A fitted model's guesses for materials that may not exist:

We ran ML-PBEsol on CoOTa3 (space group P1) and found that its room-temperature resistivity is 117 μΩ cm.

When CaNaSi4 (space group R-3m) is calculated with ML-r2SCAN, the room-temperature resistivity is 30.0 μΩ cm.

We ran ML-r2SCAN on C6Ga4V9Y3 (space group Pmma) and found that its room-temperature resistivity is 75 μΩ cm.

We ran ML-r2SCAN on BaC6H (space group R3m) and found that its room-temperature resistivity is 11.0 μΩ cm.

We ran ML-r2SCAN on Al2B3Bi2Fe10Zr (space group P-42m) and found that its room-temperature resistivity is 70 μΩ cm.

We ran ML-r2SCAN on V6CN5 (space group P4/mbm) and found that its room-temperature resistivity is 33.4 μΩ cm.

We ran ML-r2SCAN on TbPt2Al (space group P63/mmc) and found that its room-temperature resistivity is 20.5 μΩ cm.

When Co5Ga7La (space group Imm2) is calculated with ML-r2SCAN, the room-temperature resistivity is 52 μΩ cm.

When AlC2Zr4 (space group P6_3/mmc) is calculated with ML-r2SCAN, the room-temperature resistivity is 34.8 μΩ cm.

When Al2V3C4 (space group C2/m) is calculated with ML-r2SCAN, the room-temperature resistivity is 57 μΩ cm.

We ran ML-r2SCAN on BiSr2 (space group I4/mmm) and found that its room-temperature resistivity is 107 μΩ cm.

We ran ML-r2SCAN on TiW2AlC2 (space group P63/mmc) and found that its room-temperature resistivity is 43.2 μΩ cm.

We ran ML-r2SCAN on GaPd12RhSrZr4 (space group P2_1/m) and found that its room-temperature resistivity is 33.0 μΩ cm.

We ran ML-PBEsol on Au2Sb2Sr (space group P2_1/m) and found that its room-temperature resistivity is 40.3 μΩ cm.

When GaY (space group P4/mmm) is calculated with ML-r2SCAN, the room-temperature resistivity is 32.3 μΩ cm.

When Er6Cu16Al7 (space group Fm-3m) is calculated with ML-r2SCAN, the room-temperature resistivity is 63 μΩ cm.